Estimates for ideal, clean interfaces

P-421c Pd4Se(110) on P63/mmc PdTe(0001) by ML-predicted r²SCAN+rVV10 -> W_sep 2.59 J/m²
F-43m ZnS(110) on R-3m NaInSe2(10-14) by ML-predicted r²SCAN+rVV10 -> W_sep 0.58 J/m²
tetragonal BaNb₄O₆(100)/CsCl-type ThTe(110) stack by ML-predicted r²SCAN+rVV10 -> W_sep 2.2 J/m²
Cmcm ZrSi2(010) on Cmcm HfGe2(010) by ML-predicted r²SCAN+rVV10 -> W_sep 4.13 J/m²
tetragonal CaO₂(001)/SiO₂(001) (I4̄2d) stack by ML-predicted r²SCAN+rVV10 -> W_sep 1.2 J/m²
orthorhombic NiGe(101)/rhombohedral NaYS₂(0001) stack by ML-predicted r²SCAN+rVV10 (remark: this method failed a lab check: work of separation) -> W_sep 0.55 J/m²
Ce(001)/B-type pentoxide-structured Ta₂O₅(111) stack by ML-predicted r²SCAN+rVV10 (remark: this method failed a lab check: a work of adhesion's change between two substrates) -> W_sep 2.17 J/m²
CrB-type TaB(111)/cubic HfRu(100) stack by ML-predicted r²SCAN+rVV10 -> W_sep 5.36 J/m²
P213 RhSi(110) on Pm-3m ThRh3(110) by ML-predicted r²SCAN+rVV10 -> W_sep 4.21 J/m²
L12 NbRh₃(110)/hexagonal Ho(0001) stack by ML-predicted r²SCAN+rVV10 -> W_sep 4.58 J/m²
C15 ScNi₂(111)/hexagonal TiSe(101̄0) stack by ML-predicted r²SCAN+rVV10 -> W_sep 2.34 J/m²
fluorite-type NiSi₂(111)/tetragonal SrGa₄(101) stack by ML-predicted r²SCAN+rVV10 -> W_sep 1.6 J/m²
rhombohedral RhF₃(011̄2)/cubic Mg₂Sn(111) stack by ML-predicted r²SCAN+rVV10 -> W_sep 2.39 J/m²
Fm-3m PbTe(110) on F-43m HoNiSb(110) by ML-predicted r²SCAN+rVV10 -> W_sep 1.61 J/m²
orthorhombic RbO(011)/rhombohedral Sr₂NBr(101̄1) stack by ML-predicted r²SCAN+rVV10 -> W_sep 0.29 J/m²
MoSi2-type TaNi₂(110)/cubic Li₃Sb(111) stack by ML-predicted r²SCAN+rVV10 (remark: this method failed a lab check: work of separation) -> W_sep 1.72 J/m²
tetragonal Nb₅Se₄(100)/cubic Y₂Ti₂O₇(110) stack by ML-predicted r²SCAN+rVV10 (remark: this method failed a lab check: work of separation) -> W_sep 1.1 J/m²
Pm-3m ThRh3(111) on R-3 MgTiO3(0001) by ML-predicted r²SCAN+rVV10 (remark: this method failed a lab check: work of separation) -> W_sep 1.55 J/m²
fcc Rh(100)/bcc Na(100) stack by ML-predicted r²SCAN+rVV10 -> W_sep 1.88 J/m²
fcc Au(111)/cubic TiNiSn(110) stack by ML-predicted r²SCAN+rVV10 (remark: this method failed a lab check: work of separation) -> W_sep 2.92 J/m²
P42/mnm MoO2(100) on Fm-3m RbI(110) by ML-predicted r²SCAN+rVV10 (remark: this method failed a lab check: work of separation) -> W_sep 0.29 J/m²
cubic Fe₄N(111)/hexagonal LaZn₅(0001) stack by ML-predicted r²SCAN+rVV10 -> W_sep 3.45 J/m²
cubic FeCo(110)/rhombohedral BaSnF₆(112̄0) stack by ML-predicted r²SCAN+rVV10 (remark: this method failed a lab check: work of separation) -> W_sep 0.53 J/m²
tetragonal BaNb₄O₆(001)/bcc Li(111) stack by ML-predicted r²SCAN+rVV10 -> W_sep 1.98 J/m²
wurtz-stannite Cu₂ZnSiS₄(010)/hexagonal GaS(0001) stack by ML-predicted r²SCAN+rVV10 -> W_sep 0.31 J/m²
Pnma TiB(101) on Pnma BiCuS2(001) by ML-predicted r²SCAN+rVV10 (remark: this method failed a lab check: work of separation) -> W_sep 3.42 J/m²
Pm-3m ScRh3(110) on Fm-3m InTe(111) by ML-predicted r²SCAN+rVV10 -> W_sep 2.66 J/m²
Al(001) on Ta-ended TaN(10−11) (tungsten carbide structure) by ML-predicted r²SCAN+rVV10 (remark: this method has passed no lab check, and failed one on pairs that react) -> W_sep 3.54 J/m²
trigonal Ni₂In₃(0001)/A15 Nb₃Au(111) stack by ML-predicted r²SCAN+rVV10 -> W_sep 3.37 J/m²
P21/c MoO2(010) on Ccce AuSn4(010) by ML-predicted r²SCAN+rVV10 -> W_sep 0.56 J/m²
P4/nmm NdOBr(001) on I-42d CuInSe2(110) by ML-predicted r²SCAN+rVV10 -> W_sep 0.24 J/m²
cubic La(100)/spinel MgSc₂S₄(110) stack by ML-predicted r²SCAN+rVV10 (remark: this method failed a lab check: work of separation) -> W_sep 1.73 J/m²